Output of a DFT surrogate.

We ran ML-r2SCAN+rVV10 with HSE06 band edges on MgPd(110)/As2Te3(001) (remark: this method failed a lab check) and found that its p-type Schottky barrier is 0.5 eV. We ran ML-r2SCAN+rVV10 with HSE06 band edges on NbPd3(112)/ZnPtF6(01-12) (remark: this method failed a lab check) and found that its p-type Schottky barrier is 3.0 eV. We ran ML-r2SCAN+rVV10 with HSE06 band edges on P4/mbm Hf3Si2(111) on Fm-3m HfO2(111) (remark: this method failed a lab check) and found that its p-type Schottky barrier is 4.2 eV. When TaB2(10-11)/Ga2Te5(100) is calculated with ML-r2SCAN+rVV10 with HSE06 band edges (remark: this method failed a lab check), the p-type Schottky barrier is 0.8 eV.